Source of all values: a machine-learned model estimating the named method's output, not calculations or measurements. Some random noise has been added.

ML-HSE06 | one Ta atom in an interstitial position immediately neighbouring B at an interstitial site in zinc-blende ZnTe | neutral-pair binding energy (positive when the pair is more stable than its separate neutral parts) | 2.74 eV
Within the ML-r2SCAN approximation, the relaxed work of separation for the Sn(100)/ZnWO4(010) (wolframite structure) stack with F at a dose of 2.2e14 cm^-2 between the layers (remark: not checked against measurements) takes the value 0.36 J/m².
For the interface segregation energy (referenced to the dopant inside the semiconductor, negative if the best interface site attracts it) of one Cl atom in an interstitial position in the interfacial region of ZrGe/Si(111) (remark: an idealized interface), ML-r2SCAN yields -1.7 eV.
Density functional theory with ML-r2SCAN+rVV10 puts the relaxed separation work (lower of the values for leaving the impurity on the film or on the substrate) for TiN(001) on CrB-type VB(111) with 12.4 atoms of N per square nanometre trapped beneath the film (remark: this method has passed no lab check, and failed one on pairs that react) at 0.87 J/m2.
ML-HSE06 complex binding energy (sum of the two neutral formation energies minus that of the neutral pair) for a complex of a single Br atom replacing O and a single S atom replacing O at nearest-neighbour separation in rutile TiO2: 0.5 eV.
Note that the ML-r2SCAN+rVV10 relaxed work of separation for the Cu(001)/pseudobrookite-type Ta3N5(110) interface with 8.9e14 B atoms per square centimetre (remark: this method failed its lab check) is about 1.6 J/m².
In the case of the vacancy-centred Be2C2V cluster in germanium, the full dissociation energy (cost of separating the cluster into a vacancy and individual dopants, all neutral) from ML-HSE06 is 1.6 eV.
Result for Br at a site normally held by Si immediately neighbouring F at an interstitial site in Si (remark: all defects neutral), ML-HSE06 level, defect-pair binding energy: about 2.5 eV.
Checked the ML-HSE06 binding energy (separated minus paired, all defects neutral) for substitutional Co on the Ga site paired with Ta substituting for Ga at nearest-neighbour distance in zinc-blende GaSb and got 0.4 eV.
For the relaxed separation work (lower of the values for leaving the impurity on the film or on the substrate) of the Ir(001)/rock salt-type LiF(110) junction incorporating 9.0e14 atoms/cm² of Cr (remark: not checked against measurements), ML-r2SCAN yields 1.3 J/m².
ML-r2SCAN+rVV10 | the Mo(110)/ZrO2(001) (tetragonal zirconia structure) interface after the addition of 4.4 atoms of C per square nanometre (remark: this method failed a lab check: a work of adhesion's change between two substrates) | work of separation after relaxation | 1.60 J/m2
What does ML-r2SCAN+rVV10 give for the film-substrate work of separation (including relaxation, with the impurity remaining on the surface where it is more stable) of W(110) on tungsten carbide-type TaN(10-10) with Cl at 2.4 atoms per nm² trapped beneath the film (remark: this method has passed no lab check, and failed one on pairs that react)? about 0.3 J/m2.
